Estimated by a model fitted to DFT

surrogate r²SCAN+rVV10 run on Zn (0001)–CoSi2 (111) interface (remark: this method has passed no lab check, and failed one on pairs that react) finished: ideal work of separation (W_sep) = 2 J/m2
surrogate r²SCAN+rVV10 run on P-3m1 SrZn2As2(10-11) on R-3m Cs2O(10-14) finished: separation work = 0.8 J/m2
surrogate r²SCAN+rVV10 run on film of orthorhombic Mg2SiO4 (101) on fluorite CaF2 (110) finished: separation work = 1.6 J/m2
surrogate r²SCAN+rVV10 run on film of cubic LaRu2 (111) on monoclinic InTaO4 (010) (remark: this method failed a lab check: work of separation) finished: separation work = 2.2 J/m2
surrogate r²SCAN+rVV10 run on film of cubic NbC (100) on cubic Rb2SnCl6 (100) (remark: this method failed a lab check: work of separation) finished: separation work = 0.3 J/m2
surrogate r²SCAN+rVV10 run on film of cubic GaN (110) on orthorhombic Sr2Nb2O7 (010) finished: separation work = 0.8 J/m2
surrogate r²SCAN+rVV10 run on film of tetragonal Ti4O5 (101) on orthorhombic CuTe (001) finished: separation work = 2 J/m2
surrogate r²SCAN+rVV10 run on film of cubic LaPd3 (100) on tetragonal Ti5Si4 (001) finished: separation work = 4.1 J/m2
surrogate r²SCAN+rVV10 run on Fd-3m C(100) on P-421m BaSe3(001) finished: separation work = 0.9 J/m2
surrogate r²SCAN+rVV10 run on P63/mcm Ta5N6(10-10) on I4/mcm Fe2B(001) finished: separation work = 4.9 J/m2
surrogate r²SCAN+rVV10 run on film of cubic HfB12 (100) on fcc Al (100) finished: separation work = 3 J/m2
surrogate r²SCAN+rVV10 run on film of CrB-type NiB (110) on hexagonal Ta2AlC (0001) finished: separation work = 5.1 J/m2
surrogate r²SCAN+rVV10 run on Fd-3m LuIr2(100) on Fd-3m PrPt2(100) finished: separation work = 4.8 J/m2
surrogate r²SCAN+rVV10 run on film of cubic IrP3 (100) on tetragonal BaCu2O2 (001) finished: separation work = 1.7 J/m2
surrogate r²SCAN+rVV10 run on film of cubic CoGa (110) on orthorhombic AlGaN2 (100) [wurtzite (11-20)] (remark: this method failed a lab check: work of separation) finished: separation work = 1.5 J/m2
surrogate r²SCAN+rVV10 run on film of cubic TaC (100) on cubic CaTe (100) (remark: this method failed a lab check: work of separation) finished: separation work = 0.6 J/m2
surrogate r²SCAN+rVV10 run on P4/nmm BiOBr(001) on F-43m ZnS(110) finished: separation work = 0.2 J/m2
surrogate r²SCAN+rVV10 run on Zr(0001) on Mo2N(101) (anti-anatase structure) (remark: this method has passed no lab check, and failed one on pairs that react) finished: ideal work of separation (W_sep) = 4.8 J/m2
surrogate r²SCAN+rVV10 run on film of orthorhombic PtGe2 (110) on L12 HfIr3 (100) finished: separation work = 4.1 J/m2
surrogate r²SCAN+rVV10 run on film of tetragonal WSi2 (001) on orthorhombic ScGe (111) finished: separation work = 2.4 J/m2
surrogate r²SCAN+rVV10 run on film of cubic HoTe (100) on tetragonal LaOF (100) (remark: this method failed a lab check: work of separation) finished: separation work = 0.8 J/m2
surrogate r²SCAN+rVV10 run on film of orthorhombic ZrGe2 (010) on fcc Co (111) finished: separation work = 3.7 J/m2
surrogate r²SCAN+rVV10 run on film of cubic ScPt3 (100) on cubic FeCo (110) finished: separation work = 4 J/m2
surrogate r²SCAN+rVV10 run on film of orthorhombic HfTe5 (010) on tetragonal ZrH2 (101) finished: separation work = 0.7 J/m2